Estimates, from a fitted model

ML-estimated optical dielectric constant:
W6Cl2O11 5.8
InAsO3 3.83
cubic CaCu3Hf4O12 (Im-3, No. 204) 4.94
Eu2ZrF10 2.28
Yb2ZnRuO6 6.0
TlAg3O2 7.4
FeSi3F14 1.75
Tb4Lu2O9 3.65
rhombohedral Te4Bi2Ge2Se (R-3m, No. 166) 34.2
Sr2SbN3 5.5
K2HfSe3 4.87
HgTe4Al2 8.2
OAsSe 5.9
Cr7BiO12 6.3
Zr0.13Ir0.87S3 10.7
Nd6Sm5Sc2Cl3O18 4.12
Nb2Tl4O11 5.9
TmScO3 4.11
La2Be3H2Br10 3.50
Y2Ge4Fe4O15 3.57
Cs3TlGa3AsSe8 5.2
Na2MnSn2Te6 8.5
Dy2Te2O7 4.24
BaAl2B2S7 4.49
CoI3 6.2
K0.8Cs0.2ZnF3 2.16
K4SI2O4 2.55
tin(IV) chloride (SnCl4) 2.90
AgAlGa4Se8 6.4
GaO2 3.64
magnesium germanium phosphide (MgGeP2) 8.2
TlAlS2 6.0